Estimated by a model fitted to DFT

Compound; Method; Remark; Work of separation [J/m²]
hexagonal tungsten mononitride (10-10) on tetragonal calcium hydride chloride (001); ML-estimated r2SCAN+rVV10; this method failed a lab check: work of separation; 0.34
rhombohedral RbTbS2(10-14) on tin selenide (010) (Cmcm); ML-estimated r2SCAN+rVV10; -; 0.53
Immm RbO(001) on R-3m CsICl2(12-32); ML-estimated r2SCAN+rVV10; -; 0.32
P6/mmm ThIr5(0001) on Cmcm ZrGe2(010); ML-estimated r2SCAN+rVV10; -; 4.61
cubic tantalum nitride (100) on cubic rubidium hydride (110); ML-estimated r2SCAN+rVV10; this method failed a lab check: work of separation; 0.81
silicon carbide (11−20) (4H structure) with a titanium aluminide (101) overlayer; ML-estimated r2SCAN+rVV10; this method failed its lab check; 3.57
tetragonal neodymium oxybromide (001) on cubic zinc selenide (110); ML-estimated r2SCAN+rVV10; -; 0.21
tetragonal molybdenum disilicide (101) on orthorhombic chrome carbide (101); ML-estimated r2SCAN+rVV10; -; 3.98
cubic LuRh2(111) on tetragonal molybdenum disilicide (110); ML-estimated r2SCAN+rVV10; -; 4.39
cubic BaMoO3(100) on cubic potassium(100); ML-estimated r2SCAN+rVV10; -; 0.83
C2/c GdNbO4(010) on R-3c Fe2O3(01-12); ML-estimated r2SCAN+rVV10; -; 1.91
orthorhombic ruthenium diboride (110) on cubic yttrium monoselenide (100); ML-estimated r2SCAN+rVV10; -; 1.98
cubic potassium magnesium hydride (100) on tetragonal zinc gallium selenide (001); ML-estimated r2SCAN+rVV10; -; 1.3
cubic nickel disilicide (111) on tetragonal cobalt distannide (100); ML-estimated r2SCAN+rVV10; -; 1.56
cubic CoGa(110) on hexagonal carbon(0001); ML-estimated r2SCAN+rVV10; -; 0.35
hexagonal Zr5Si3(10-10) on orthorhombic Nb3B4(001); ML-estimated r2SCAN+rVV10; -; 4.24
monoclinic scandium disilicate (010) on tetragonal CuPN2(110); ML-estimated r2SCAN+rVV10; -; 1.11
hexagonal strontium(10-10) on cubic scandium antimonide (100); ML-estimated r2SCAN+rVV10; -; 1.16
cubic lanthanum aluminate (110) on cubic indium arsenide (110); ML-estimated r2SCAN+rVV10; -; 0.54
lanthanum scandate (001) (orthorhombic perovskite structure) with a strontium(001) overlayer; ML-estimated r2SCAN+rVV10; this method failed a lab check: a work of adhesion's change between two substrates; 0.8
tetragonal tin(101) on monoclinic tantalum diarsenide (20-1); ML-estimated r2SCAN+rVV10; -; 1.42
trigonal nickel ditelluride (0001) on tungsten(110) (Im-3m); ML-estimated r2SCAN+rVV10; -; 2.35
rhombohedral strontium orthovanadate (0001) on hexagonal indium nitride (11-20); ML-estimated r2SCAN+rVV10; -; 0.87
tetragonal magnesium antimonate (001) on tetragonal hafnium silicate (101); ML-estimated r2SCAN+rVV10; -; 1.71